These calculated values have been blurred a little, so none is exact.

Q: What is the approximate HSE06 binding energy (positive if they attract) (P_Si(+1) + H_i(-1) → P_Si–H_i(0)) for a hydrogen interstitial complexed with a phosphorus-on-silicon substitution in zinc blende Si0.5Ge0.5 (an ordered alloy) (remark: P_Si(+1) can rearrange into a lower defect)? A: 0.11 eV.
Question: For Ga on Zn's site next to N on O's site in wurtzite ZnO (P63mc), what is the binding energy (positive if they attract) (Ga_Zn(+1) + N_O(-1) → Ga_Zn–N_O(0)) in approximate HSE06? Answer: about 0.92 eV.
In this work, the binding energy (positive if they attract) (Mg_Ti(0) + Y_Ti(+1) → Mg_Ti–Y_Ti(+1)) for an yttrium-on-titanium substitution complexed with a magnesium-on-titanium substitution in anatase titanium dioxide (remark: the host may rearrange around Mg_Ti–Y_Ti(+1); a lower state of Mg_Ti–Y_Ti(+1) may be missing; the host may rearrange around Y_Ti(+1)) at the approximate r²SCAN level is about 0.46 eV.
For an oxygen interstitial complexed with an oxygen interstitial in β-silicon nitride (remark: O_i–O_i can rearrange into a lower defect), the approximate HSE06 binding energy (positive if they attract) (O_i(0) + O_i(0) → O_i–O_i(0)) is about 1.6 eV.
With exchange and correlation described by approximate PBE0, the binding energy (positive if they attract) (v_Ge(-1) + v_O(+2) → v_Ge–v_O(+1)) for an oxygen–germanium divacancy in argutite (germanium dioxide) (remark: the host may rearrange around v_Ge–v_O(+1); v_Ge–v_O can rearrange into a lower defect; the host may rearrange around v_Ge(-1); v_Ge can rearrange into a lower defect) is about 3.4 eV.
Using approximate HSE06, we find that the binding energy (positive if they attract) (Mg_Ga(-1) + N_O(-1) → Mg_Ga–N_O(-2)) for a nitrogen-on-oxygen substitution complexed with a magnesium-on-gallium substitution in monoclinic gallium oxide is about -0.96 eV.
For As on Si's site next to interstitial Cl in diamond cubic Si (Fd-3m), approximate HSE06 gives the binding energy (positive if they attract) (Fermi level at the valence band's top) as -1.16 eV.
Next is B on Si's site next to B on Si's site in beta-Si3N4 (P63/m), where approximate PBE0 puts the binding energy (positive if they attract) (B_Si(-1) + B_Si(-1) → B_Si–B_Si(-2)) at about -0.55 eV.
For a system consisting of a nitrogen interstitial complexed with substitutional carbon in diamond cubic silicon, the approximate r²SCAN binding energy (positive if they attract) (C_Si(0) + N_i(+1) → C_Si–N_i(+1)) is 0.4 eV.
Modelling Si on Al's site next to Zn on Al's site in alpha-Al2O3 (R-3c) with approximate PBE0, one finds that the binding energy (positive if they attract) (Si_Al(+1) + Zn_Al(-1) → Si_Al–Zn_Al(0)) is about 0.71 eV.
For substitutional sulfur complexed with substitutional nitrogen in diamond (carbon) (remark: N_C–S_C(-1) has rearranged away from the named sites), the binding energy (positive if they attract) (Fermi level at the conduction band's bottom) at the approximate HSE06 level of theory is 3.3 eV.
